Values estimated by a neural network for materials that may not exist (not first-principles results)

compound	space group	theory	result
Ra4Cu2Bi2O9	P4/mmm	ML-r²SCAN	electron DOS effective mass 2.56 m₀
Hf-Ti-Ru compound Hf2TiRu3	P63/mmc	ML-GGA-PBEsol	μ_0M_s 0.029 T
LaGd(AsO4)2	Pnma	ML-r²SCAN	C66 37.3 GPa
Br12Ca2Cl12Mg5Sr5	P-1	ML-r²SCAN+rVV10 shifted to the HSE06 gap	direct-transition absorption onset at α = 10 × 10⁴ cm⁻¹ 6.68 eV
La-Co-Ru-Au compound La6CoRu2Au	R3	ML-r²SCAN	ρλ product along the least favorable axis 37.9 ×10⁻¹⁶ Ω m²
GeNi4Si7	P-43m	ML-r²SCAN	largest site-resolved magnetic moment 0.292 μB
YV2B6 (yttrium vanadium boride)	P6/mmm	ML-r²SCAN	magnetization M 0.000 Bohr magnetons per atom
MnGaB	Pnma	ML-r²SCAN	electron spin polarisation at ε_F -8 %